To the reader: each result here is what a machine-learned model estimates the named functional would give, not a calculation or measurement. Some random noise has been added.

As for one cobalt atom in an interstitial position at the interface of Si(111) with an overlayer of Ta<sub>5</sub>Si<sub>3</sub> (remark: an idealized interface), the segregation energy with ML-r²SCAN comes out at -2.63 eV.
If you need the interfacial dopant segregation energy for the titanium interstitial at the interface of Zr<sub>0.9</sub>Al<sub>0.1</sub>O<sub>1.95</sub> on Si(001) (remark: an idealized interface; a learned potential made the glass), ML-r²SCAN gives about -0.5 eV.
The bulk-to-interface segregation energy that ML-r²SCAN assigns to NbAl<sub>3</sub> (D022) on Si(001) with tellurium on a host lattice site at the interface (remark: an idealized interface) is about -1.5 eV.
Estimated segregation energy per dopant atom for one silver atom in an interstitial position in the interfacial region of Nb<sub>3</sub>Ge/Si(001) (remark: an idealized interface) (ML-r²SCAN): -1.95 eV.
Note that the ML-r²SCAN energy of segregation (dopant at the optimal interface site minus dopant in the semiconductor) for the N_i defect at the plane of contact between Hf<sub>2</sub>La<sub>2</sub>O<sub>7</sub> and Si(001) (remark: an idealized interface; a learned potential made the glass) is -1.62 eV.
The ML-r²SCAN result for the interfacial dopant segregation energy of the PtSn<sub>4</sub>/SiGe(110) interface with a substitutional phosphorus atom (remark: an idealized interface) is about -1.0 eV.
ML-r²SCAN segregation energy per dopant atom for a single tantalum interstitial in the interfacial region of Pt<sub>2</sub>Sn<sub>3</sub>/Si(001) (remark: an idealized interface): -2.23 eV.
The short answer is that the ML-r²SCAN best-site segregation energy for the Fe_i defect at the Si(111) face beneath a layer of Hf<sub>3</sub>Si<sub>2</sub> (remark: an idealized interface) is -2.63 eV.
What does ML-r²SCAN give for the dopant segregation energy of the vanadium interstitial at the interface that Ge(111) forms with TaN (remark: an idealized interface)? -3.8 eV.
For tin on the Si sublattice in the interfacial region of CoSi<sub>2</sub>/Si(110) (remark: an idealized interface), the ML-r²SCAN segregation energy per dopant atom is -0.12 eV.
Next is the H_i defect at an interface site in the La/Si(110) stack (remark: an idealized interface), where ML-r²SCAN puts the dopant segregation energy (positive if the dopant prefers the semiconductor interior to every interface site) at -1.81 eV.
The segregation energy that ML-r²SCAN assigns to the Al/Ge(111) heterointerface hosting a single arsenic atom replacing Ge (remark: an idealized interface) is -1.5 eV.
The entry for substitutional carbon on the Si site at the interface between W (bcc) and Si(111) (remark: an idealized interface) records the ML-r²SCAN interfacial segregation energy (energy at the preferred interface site, taking the semiconductor interior as zero) as -0.2 eV.
For the dopant segregation energy of an interface between YCu<sub>2</sub> and Si(111) containing one fluorine atom in an interstitial position (remark: an idealized interface), ML-r²SCAN yields about -1.78 eV.
Evaluating the best-site segregation energy (interface minus semiconductor interior) for a single zirconium interstitial located at the Si(110)/Hf<sub>5</sub>Ge<sub>3</sub> (Mn5Si3 type) boundary (remark: an idealized interface) with ML-r²SCAN gives about -3.1 eV.
